Estimates, from a fitted model

# ML-estimated compression modulus [GPa]; ML-estimated hardness [GPa]
Ca3Dy3Sb2As3: 55, 3.55
NaAlSi2Se4.8O1.2: 23.5, 2.85
Ni1.87Rh0.13P: 186, 5.6
Tm2Ti: 55, 1.06
Yb2GeB2O8: 179, 13.0
Nb2SnO7: 148, 8.6
Cs3Zn3Hg2Cl13: 14.7, 0.73
GdLuO3 (P63cm): 148, 9.0